Crystal	Symmetry	Functional	Bulk modulus under hydrostatic loading [GPa]
scandium iron oxide Sc3FeO	Ama2, No. 40	ML-r²SCAN+rVV10	91